film of orthorhombic InGaN$_{2}$(100) [wurtzite (11-20)] on orthorhombic MoO$_{3}$(100); ML-r2SCAN+rVV10 with HSE06 band edges; valence offset (film less substrate) 2.5 eV
film of orthorhombic LaAsTe(101) on hexagonal CaAgAs(10-10), fit 2; ML-r2SCAN+rVV10 with HSE06 band edges; valence offset (film less substrate) -0.7 eV
P63mc InN(10-10) on I4/mcm MgSe2(101); ML-r2SCAN+rVV10 with HSE06 band edges; valence offset (film less substrate) -0.6 eV
P6322 BaAl2O4(0001) on F-43m ZnSe(110); ML-r2SCAN+rVV10 with HSE06 band edges; valence offset (film less substrate) -2.1 eV
film of trigonal BeF$_{2}$(10-10) on cubic GeTe(110); ML-r2SCAN+rVV10 with HSE06 band edges; valence offset (film less substrate) -7.0 eV
film of trigonal GaPO$_{4}$(0001) on rhombohedral NaLuS$_{2}$(0001); ML-r2SCAN+rVV10 with HSE06 band edges; valence offset (film less substrate) -2.2 eV
film of tetragonal Ba$_{2}$TiSi$_{2}$O$_{8}$(100) on tetragonal BaTiO$_{3}$(100), fit 2; ML-r2SCAN+rVV10 with HSE06 band edges; valence offset (film less substrate) -1.1 eV
P-3m1 SrMg2As2(0001) on I-42d AgAlSe2(110), fit 2; ML-r2SCAN+rVV10 with HSE06 band edges; valence offset (film less substrate) 0.7 eV
film of rhombohedral MgTiO$_{3}$(10-14) on hexagonal MoTe$_{2}$(0001); ML-r2SCAN+rVV10 with HSE06 band edges; valence offset (film less substrate) -3.1 eV
film of orthorhombic antiperovskite Ba$_{3}$GeO(010) on rhombohedral CuAlO$_{2}$(01-12); ML-r2SCAN+rVV10 with HSE06 band edges; valence offset (film less substrate) 2.4 eV
P63/mmc InGaO3(11-20) on I-43d Bi4Ge3O12(100); ML-r2SCAN+rVV10 with HSE06 band edges; valence offset (film less substrate) -0.3 eV
film of orthorhombic Zn$_{2}$SnO$_{4}$(001) [spinel (100)] on cubic PbS(111); ML-r2SCAN+rVV10 with HSE06 band edges; valence offset (film less substrate) -2.4 eV
film of tetragonal GeO$_{2}$(110) on rhombohedral BaSiF$_{6}$(10-10); ML-r2SCAN+rVV10 with HSE06 band edges; valence offset (film less substrate) 2.2 eV
film of β-PbF$_{2}$(110) on rhombohedral SrNiF$_{6}$(10-10); ML-r2SCAN+rVV10 with HSE06 band edges; valence offset (film less substrate) 2.7 eV
film of tetragonal MgF$_{2}$(100) on orthorhombic YAlO$_{3}$(001); ML-r2SCAN+rVV10 with HSE06 band edges; valence offset (film less substrate) -2.8 eV
film of orthorhombic SnS(100) on hexagonal GaN(11-20); ML-r2SCAN+rVV10 with HSE06 band edges; valence offset (film less substrate) 1.4 eV